Please note that all values here are machine-learned estimates of the indicated method's results, not actual calculations or measurements. Some random noise has been added.

The binding energy E_b (> 0 is attractive) for neutral pair from neutral constituents that surrogate HSE assigns to the Nb_{Si}–Ag_{i} pair in HfSiO4 (hafnium silicate) (I4_1/amd) is 0.6 eV.
Evaluating the binding energy (positive if bound) for neutral pair from neutral constituents for the Ga-vacancy pair (Ga$_\text{N}$–V$_\text{N}$) in sinoite (disilicon dinitride oxide) with surrogate HSE gives 2.31 eV.
The surrogate r²SCAN prediction for the segregation energy (final minus initial energy as the dopant leaves the semiconductor interior for the best interface site) of a single sulfur atom replacing Si at the buried interface of PdAs2 (relaxed from COD 9012346)-covered Si (001) (remark: an idealized interface) is -2.06 eV.
[surrogate HSE] The defect-pair binding energy (all species neutral, positive for attraction) for the silver adatom immediately neighbouring an adsorbed cobalt atom in single-layer WSe2 is 1.3 eV.
Applied to an interface between CoSi and Si (110) containing carbon at a site normally held by Si (remark: an idealized interface), surrogate r²SCAN gives the best-site segregation energy (interface minus semiconductor interior) as about 0.0 eV.
We report the surrogate HSE binding energy (positive if they attract) (between neutral defects) for the Nb-W pair (NbGe–WGe) in zinc-blende SiGe (an ordered alloy) as about 1.84 eV.
Property: work of separation; system: the Cu (111)/Si-ended W5Si3 (110) (W5Si3 type) junction incorporating 12.7 chlorine atoms per square nanometre (remark: not checked against measurements); surrogate r²SCAN value: 1.3 J/m².
